| Crystal | Symmetry | Theory | SOC-induced valence-band spin splitting [meV] |
|---|---|---|---|
| HfCd2O4 | R-3, no. 148 | ML-r2SCAN + SOC | 0.0 |